Surrogate-model predictions

{"compound": "cubic SrZrO3 (100) on top of cubic CuI (110)", "method": "ML-estimated r2SCAN+rVV10", "ideal work of separation [J/m^2]": 0.63}
{"compound": "high-temperature BaSiO3 (001) on top of rhombohedral Sr3P2O8 (0001)", "method": "ML-estimated r2SCAN+rVV10", "ideal work of separation [J/m^2]": 1}
{"compound": "orthorhombic Zr2Se (110) on top of cubic InP (110)", "method": "ML-estimated r2SCAN+rVV10", "remark": "this method failed a lab check: work of separation", "ideal work of separation [J/m^2]": 2.31}
{"compound": "cubic ScB12 (111) on top of cubic LaMg2 (111)", "method": "ML-estimated r2SCAN+rVV10", "ideal work of separation [J/m^2]": 4.59}
{"compound": "Ba (110) in contact with Ti2N (110) (anti-rutile type)", "method": "ML-estimated r2SCAN+rVV10", "remark": "this method has passed no lab check, and failed one on pairs that react", "ideal work of separation [J/m^2]": 1.69}
{"compound": "NaCl-type PaAs (100) on top of orthorhombic YCuS2 (100)", "method": "ML-estimated r2SCAN+rVV10", "remark": "this method failed a lab check: work of separation", "ideal work of separation [J/m^2]": 1.14}
{"compound": "layered hexagonal MgMoN2 (0001) on top of cubic CoCr2O4 (111)", "method": "ML-estimated r2SCAN+rVV10", "ideal work of separation [J/m^2]": 1.88}
{"compound": "cubic HgF2 (110) on top of α-GaF3 (10-14)", "method": "ML-estimated r2SCAN+rVV10", "ideal work of separation [J/m^2]": 0.91}
{"compound": "cubic antiperovskite Ca3PN (100) on top of orthorhombic PbBr2 (100)", "method": "ML-estimated r2SCAN+rVV10", "ideal work of separation [J/m^2]": 1.55}
{"compound": "Fm-3m CsF(100) on I4/mmm BaO2(110)", "method": "ML-estimated r2SCAN+rVV10", "ideal work of separation [J/m^2]": 0.59}
{"compound": "Ca (001) in contact with KCl (110) (rock salt type)", "method": "ML-estimated r2SCAN+rVV10", "remark": "this method failed a lab check: a work of adhesion's change between two substrates", "ideal work of separation [J/m^2]": 0.48}
{"compound": "trigonal SiO2 (10-11) on top of rhombohedral BaNiF6 (10-10)", "method": "ML-estimated r2SCAN+rVV10", "ideal work of separation [J/m^2]": 1.18}
{"compound": "Pm-3m FeNi3(100) on Fm-3m NbN(100)", "method": "ML-estimated r2SCAN+rVV10", "ideal work of separation [J/m^2]": 3}
{"compound": "rhombohedral Bi (01-12) on top of hexagonal Hf5Ge3 (10-10)", "method": "ML-estimated r2SCAN+rVV10", "ideal work of separation [J/m^2]": 2.34}
{"compound": "FeB-type ZrGe (001) on top of hexagonal CdS (10-10)", "method": "ML-estimated r2SCAN+rVV10", "remark": "this method failed a lab check: work of separation", "ideal work of separation [J/m^2]": 1.1}
{"compound": "P6/mmm NdGa2(0001) on P-3m1 SrMg2N2(10-11)", "method": "ML-estimated r2SCAN+rVV10", "remark": "this method failed a lab check: work of separation", "ideal work of separation [J/m^2]": 1.37}
{"compound": "tetragonal Ta2B (101) on top of hexagonal MoN (10-11)", "method": "ML-estimated r2SCAN+rVV10", "ideal work of separation [J/m^2]": 5.31}
{"compound": "tetragonal Mn2Au (110) on top of orthorhombic Si2CN4 (100)", "method": "ML-estimated r2SCAN+rVV10", "remark": "this method failed a lab check: work of separation", "ideal work of separation [J/m^2]": 1.47}
{"compound": "cubic Laves phase YRh2 (110) on top of monoclinic Bi2O3 (010)", "method": "ML-estimated r2SCAN+rVV10", "remark": "this method failed a lab check: work of separation", "ideal work of separation [J/m^2]": 1.94}
{"compound": "Ag (111) in contact with LaPO4 (010) (monazite type)", "method": "ML-estimated r2SCAN+rVV10", "remark": "this method failed a lab check: a work of adhesion's change between two substrates", "ideal work of separation [J/m^2]": 0.51}
{"compound": "Ce(111) on HfC(110) (rock salt structure)", "method": "ML-estimated r2SCAN+rVV10", "remark": "this method has passed no lab check, and failed one on pairs that react", "ideal work of separation [J/m^2]": 4.09}
{"compound": "cubic FeNi3 (100) on top of orthorhombic Mo2C (111)", "method": "ML-estimated r2SCAN+rVV10", "ideal work of separation [J/m^2]": 4.39}
{"compound": "cubic TiN (100) on top of hexagonal LaGa2 (0001)", "method": "ML-estimated r2SCAN+rVV10", "ideal work of separation [J/m^2]": 1.47}
{"compound": "P63/mmc Pt2Si3(0001) on F-43m AlAs(110)", "method": "ML-estimated r2SCAN+rVV10", "remark": "this method failed a lab check: work of separation", "ideal work of separation [J/m^2]": 1.26}